A fitted model's guesses for real and hypothetical materials (not calculations)

Calculations on substitutional F on the Te site in Ga₂TeS₂ [I4₁md, #109] (in the growth that favours it most) with ML-r2SCAN+rVV10 with HSE06 band edges (remark: further charges may be stable) yield an E_form (E_F at midgap) of 2.0 eV.

With ML-r2SCAN+rVV10, we obtain for amorphous SiBAlOx (Si:B:Al = 65:25:10) (remark: a learned potential made the glass) a material density of 2.1 g cm⁻³.